Estimates for ideal, clean interfaces

Mo₃Si(100) (Pm-3n)/Ta₂Se₃(10-1) (P2₁/m) by ML-r2SCAN+rVV10 → ideal work of separation 1.77 J/m2
Fm-3m BaF2(110) on Pnma ThSe2(101) by ML-r2SCAN+rVV10 → ideal work of separation 0.77 J/m2